Estimated by a model fitted to DFT

When a pair made of Sn on the Si site and Sr on the Si site in alpha-quartz silica (P3$_2$21) is calculated with ML-HSE06 (remark: shallow levels aren't counted), the (0/-) CTL below the CBM is 4.98 eV.

When Na on Y's site next to a vacancy of Y in cubic Y2O3 (Ia-3) is calculated with ML-estimated HSE06 (remark: shallow levels aren't counted), the (-/2-) CTL below the CBM is 3.92 eV.

When a pair made of Cl on the N site and Cl on the N site in wurtzite aluminum nitride (P6$_3$mc) is calculated with surrogate HSE06 (remark: shallow levels aren't counted), the (+/0) CTL below the CBM is 0.78 eV.

When a pair made of the C interstitial and the Ni interstitial in 2H-tungsten diselenide is calculated with surrogate HSE06 (remark: shallow levels aren't counted), the (+/0) CTL below the CBM is 0.7 eV.

When Li on Al's site next to Li on Al's site in alpha-Al2O3 (R-3c) is calculated with ML-HSE06 (remark: shallow levels aren't counted), the (+/0) CTL below the CBM is 7.51 eV.

We ran estimated HSE06 on Zn on Ge's site next to Zn on Ge's site in diamond-cubic Ge (Fd-3m) (remark: shallow levels aren't counted) and found that its (2-/3-) CTL below the CBM is 0.26 eV.

When a pair made of Cu on the Hf site and Ta on the Hf site in m-hafnium oxide is calculated with ML-estimated HSE06 (remark: shallow levels aren't counted), the (2-/3-) CTL below the CBM is 0.44 eV.

We ran ML-HSE06 on a magnesium–oxygen divacancy in B1 magnesium oxide (remark: shallow levels aren't counted) and found that its (0/-) CTL below the CBM is 2.75 eV.

We ran estimated HSE06 on a pair made of Li on the Ga site and a Ga vacancy in wurtzite gallium nitride (remark: shallow levels aren't counted) and found that its (2-/3-) CTL below the CBM is 0.83 eV.

When Ag on Zr's site next to a vacancy of O in monoclinic ZrO2 (P21/c) is calculated with estimated HSE06 (remark: shallow levels aren't counted), the (+/0) CTL below the CBM is 3.92 eV.

We ran surrogate HSE06 on a pair made of Ti on the La site and Y on the La site in hexagonal lanthanum oxide (P-3m1) (remark: shallow levels aren't counted) and found that its (2+/+) CTL below the CBM is 4.86 eV.

When a pair made of In on the Be site and the F interstitial in wurtzite beryllium oxide is calculated with estimated HSE06 (remark: shallow levels aren't counted), the (+/0) CTL below the CBM is 8.26 eV.

When a pair made of F on the O site and an O-on-N antisite defect in sinoite (disilicon dinitride oxide) is calculated with surrogate HSE06 (remark: shallow levels aren't counted), the (2+/0) CTL below the CBM is 3.92 eV.

When a pair made of Ga on the In site and O on the P site in zinc-blende indium phosphide is calculated with ML-estimated HSE06 (remark: shallow levels aren't counted), the (0/-) CTL below the CBM is 0.05 eV.

When a pair made of substitutional Mg and the Mn interstitial in cubic diamond (carbon) is calculated with ML-HSE06 (remark: shallow levels aren't counted), the (2+/+) CTL below the CBM is 4.31 eV.

We ran ML-HSE06 on a pair made of Cu on the Ce site and the Co interstitial in ceria (CeO$_2$) (Fm-3m) (remark: shallow levels aren't counted) and found that its (2-/3-) CTL below the CBM is 0.08 eV.

We ran estimated HSE06 on a pair made of Al on the Si site and Bi on the Si site in 4H-silicon carbide (remark: shallow levels aren't counted) and found that its (0/2-) CTL below the CBM is 0.33 eV.

We ran surrogate HSE06 on a pair made of S on the O site and an O vacancy in tetragonal tin monoxide (remark: shallow levels aren't counted) and found that its (2+/0) CTL below the CBM is 0.29 eV.

We ran ML-estimated HSE06 on a pair made of Mo on the In site and Se on the O site in bixbyite indium oxide (Ia-3) (remark: shallow levels aren't counted) and found that its (5+/3+) CTL below the CBM is 2.15 eV.

We ran ML-predicted HSE06 on a pair made of Cu on the Ga site and S on the O site in β-gallium oxide (remark: shallow levels aren't counted) and found that its (4+/2+) CTL below the CBM is 2.6 eV.

We ran surrogate HSE06 on N on O's site next to Re on Si's site in ZrSiO4 (I41/amd) (remark: shallow levels aren't counted) and found that its (2+/+) CTL below the CBM is 3.71 eV.

When F on O's site next to Mg on Ge's site in alpha-quartz GeO2 (P3121) is calculated with surrogate HSE06 (remark: shallow levels aren't counted), the (2+/+) CTL below the CBM is 5.19 eV.

We ran ML-predicted HSE06 on a pair made of P on the Zr site and the Cu interstitial in monoclinic ordered Hf$_{0.5}$Zr$_{0.5}$O$_2$ (Pc) (ordered alloy) (remark: shallow levels aren't counted) and found that its (2+/0) CTL below the CBM is 1.58 eV.

We ran ML-HSE06 on Al on Sc's site next to a vacancy of Sc in cubic Sc2O3 (Ia-3) (remark: shallow levels aren't counted) and found that its (+/0) CTL below the CBM is 4.66 eV.

We ran ML-estimated HSE06 on a pair made of the Co interstitial and the H interstitial in silicon-I (remark: shallow levels aren't counted) and found that its (2+/0) CTL below the CBM is 1.08 eV.

When a pair made of N on the O site and Y on the Sn site in rutile tin dioxide is calculated with ML-predicted HSE06 (remark: shallow levels aren't counted), the (4+/3+) CTL below the CBM is 1.87 eV.

We ran surrogate HSE06 on a pair made of As on the Si site and Mg on the Si site in hafnon (hafnium silicate) (remark: shallow levels aren't counted) and found that its (3-/5-) CTL below the CBM is 0.03 eV.